{"compound": "RhSi on AlGaSb2(110)", "method": "ML-r2SCAN", "γ_int [J/m²]": 0.8}
{"compound": "VPt/CdSe (0001)", "method": "ML-r2SCAN", "γ_int [J/m²]": 0.9}